Estimated by a model fitted to DFT

We ran estimated r2SCAN+rVV10 on AlInP<sub>2</sub> (112) [zincblende (110)] with a CoPt (100) overlayer (remark: this method failed a lab check: work of separation) and found that its work of separation is 2.3 J/m^2. When BiI<sub>3</sub> (0001) with an Ir (111) overlayer is calculated with estimated r2SCAN+rVV10 (remark: this method failed a lab check: work of separation), the work of separation is 0.7 J/m^2. When NbPd<sub>3</sub> (101) with a Ti<sub>2</sub>AlC (0001) overlayer is calculated with estimated r2SCAN+rVV10, the work of separation is 4.4 J/m^2. When Pnma MoO3(100) on Pnma BaCu2S2(001) is calculated with estimated r2SCAN+rVV10, the work of separation is 0.7 J/m^2. We ran estimated r2SCAN+rVV10 on RuTe<sub>2</sub> (100) with a V<sub>3</sub>Si (110) overlayer (remark: this method failed a lab check: work of separation) and found that its work of separation is 3.1 J/m^2. We ran estimated r2SCAN+rVV10 on Pm-3m LuMg(110) on Fm-3m TiC(100) and found that its work of separation is 2.9 J/m^2. We ran estimated r2SCAN+rVV10 on TaO<sub>2</sub> (101) with a TiGe<sub>2</sub> (001) overlayer and found that its work of separation is 2.2 J/m^2. We ran estimated r2SCAN+rVV10 on MgAl<sub>2</sub>C<sub>2</sub> (0001) with a TiGe<sub>2</sub> (010) overlayer (remark: this method failed a lab check: work of separation) and found that its work of separation is 1.2 J/m^2. When GaSb (110) with a TiNiSn (110) overlayer is calculated with estimated r2SCAN+rVV10, the work of separation is 2.5 J/m^2. When As<sub>2</sub>Se<sub>3</sub> (010) with a NbSi<sub>2</sub> (0001) overlayer is calculated with estimated r2SCAN+rVV10 (remark: this method failed a lab check: work of separation), the work of separation is 1.2 J/m^2. When Cmcm BaPd(010) on P-3m1 TiTe2(0001) is calculated with estimated r2SCAN+rVV10, the work of separation is 1.1 J/m^2. We ran estimated r2SCAN+rVV10 on YPt<sub>2</sub> (111) with an YB<sub>12</sub> (111) overlayer and found that its work of separation is 5.2 J/m^2. We ran estimated r2SCAN+rVV10 on ZrIr<sub>3</sub> (111) with an AlB2-type YSi<sub>2</sub> (10-11) overlayer and found that its work of separation is 3.7 J/m^2. When R-3m RbDyS2(10-14) on I-42d AgInSe2(110) is calculated with estimated r2SCAN+rVV10, the work of separation is 0.6 J/m^2. When Mg (10-11) with a V (100) overlayer is calculated with estimated r2SCAN+rVV10, the work of separation is 2.6 J/m^2. When P-3m1 PtTe2(0001) on P63/mmc SrIn2P2(0001) is calculated with estimated r2SCAN+rVV10 (remark: this method failed a lab check: work of separation), the work of separation is 1.3 J/m^2. We ran estimated r2SCAN+rVV10 on Nb (100) with a Zn (0001) overlayer and found that its work of separation is 3.1 J/m^2. We ran estimated r2SCAN+rVV10 on MgAl<sub>2</sub>Se<sub>4</sub> (0001) with a RuSb<sub>2</sub> (010) overlayer and found that its work of separation is 0.3 J/m^2. When ZrN (100) with a hexagonal Co (10-11) overlayer is calculated with estimated r2SCAN+rVV10, the work of separation is 2.8 J/m^2. We ran estimated r2SCAN+rVV10 on AgCuS (110) with a Sr<sub>3</sub>Ti<sub>2</sub>O<sub>7</sub> (001) overlayer and found that its work of separation is 0.9 J/m^2. We ran estimated r2SCAN+rVV10 on MgTe (10-10) with a ThNi<sub>2</sub> (10-10) overlayer (remark: this method failed a lab check: work of separation) and found that its work of separation is 1.6 J/m^2. We ran estimated r2SCAN+rVV10 on GeSe (001) with a Cu<sub>2</sub>SnTe<sub>3</sub> (010) overlayer (remark: this method failed a lab check: work of separation) and found that its work of separation is 0.3 J/m^2. When Pd<sub>2</sub>B (101) with a NiSi (001) overlayer is calculated with estimated r2SCAN+rVV10, the work of separation is 3 J/m^2. We ran estimated r2SCAN+rVV10 on NbPd<sub>3</sub> (001) with a Pd<sub>3</sub>Sn (110) overlayer and found that its work of separation is 4 J/m^2. We ran estimated r2SCAN+rVV10 on InGaSb<sub>2</sub> (001) [zincblende (100)] with a ThP (100) overlayer (remark: this method failed a lab check: work of separation) and found that its work of separation is 1.1 J/m^2. We ran estimated r2SCAN+rVV10 on HfH<sub>2</sub> (112) with a PdCoO<sub>2</sub> (0001) overlayer and found that its work of separation is 4.7 J/m^2. When FeNi (100) with a fcc Co (111) overlayer is calculated with estimated r2SCAN+rVV10, the work of separation is 4.6 J/m^2. We ran estimated r2SCAN+rVV10 on P3121 Te(10-10) on F-43m CuI(100) and found that its work of separation is 0.3 J/m^2. When Pd<sub>3</sub>S (110) with an In (001) overlayer is calculated with estimated r2SCAN+rVV10, the work of separation is 2.6 J/m^2. We ran estimated r2SCAN+rVV10 on MnO<sub>2</sub> (100) with a WTe<sub>2</sub> (001) overlayer (remark: this method failed a lab check: work of separation) and found that its work of separation is 0.5 J/m^2. We ran estimated r2SCAN+rVV10 on Fd-3m YRh2(111) on P-3m1 Pr2O2S(0001) (remark: this method failed a lab check: work of separation) and found that its work of separation is 1.6 J/m^2. When SrMg<sub>2</sub>Bi<sub>2</sub> (10-11) with a SiO<sub>2</sub> (101) [I-42d] overlayer is calculated with estimated r2SCAN+rVV10, the work of separation is 1.7 J/m^2.